NaSr3Sb4O12 [Im-3, No. 204] | ML-DFT-r2SCAN | formation energy -2.07 eV per atom
SrLa2Ga [R3m, No. 160] | ML-DFT-r2SCAN | formation energy -0.28 eV per atom
Sr12Ag6Co [Im-3, No. 204] | ML-DFT-r2SCAN | formation energy -0.07 eV per atom
Lu2Zr2MnFeSi8 [R-3m, No. 166] | ML-DFT-r2SCAN | formation energy -0.58 eV per atom
TmGe2Si [Cmcm, No. 63] | ML-DFT-r2SCAN | formation energy -0.43 eV per atom
Y3ZnAl2 [P4/mmm] | ML-DFT-r2SCAN | formation energy -0.43 eV per atom
CeMg4Mn3Al12Ni4 [Pmmm, No. 47] | ML-DFT-r2SCAN | formation energy -0.35 eV per atom
Cu2Ni4AgPt2 [P21/m, No. 11] | ML-DFT-r2SCAN | formation energy -0.01 eV per atom
La2Pt4Ga3P [P-4m2, No. 115] | ML-DFT-r2SCAN | formation energy -1.09 eV per atom
Sc6SiP2Te3 [C2/m] | ML-DFT-r2SCAN | formation energy -1.41 eV per atom
C10H12I4N2Pb [P21/c, No. 14] | ML-r²SCAN+rVV10 | formation energy -0.18 eV per atom
KCa8HfAg3Sn2O14 [P-1] | ML-DFT-r2SCAN | formation energy -2.52 eV per atom
FrCaCl3 [Pnma] | ML-DFT-HSE06 | formation energy -2.48 eV per atom
NaGe2Sb2 [R-3m, No. 166] | ML-DFT-r2SCAN | formation energy -0.11 eV per atom
Pb4Te3S [R-3m, No. 166] | ML-DFT-HSE06 | formation energy -0.48 eV per atom
Ti10Mn8Be5Al3Cu4 [Cm] | ML-DFT-r2SCAN | formation energy -0.23 eV per atom